Estimates for ideal, clean interfaces

| Crystal | Theory | Remark | Work per unit area to separate the interface into two free surfaces [J/m2] |
|---|---|---|---|
| Pnma TiB(210) on P63/mmc MoS2(0001) | surrogate r2SCAN+rVV10 | this method failed a lab check: work of separation | 1 |
| Pt2Si3 (0001) on a fcc Co (100) substrate | surrogate r2SCAN+rVV10 | - | 3.7 |
| Fm-3m Ba2MgWO6(110) on P213 ZrOS(110) | surrogate r2SCAN+rVV10 | - | 1.6 |
| Ta2C (01-11) on a BaMg2Bi2 (10-11) substrate | surrogate r2SCAN+rVV10 | this method failed a lab check: work of separation | 1.3 |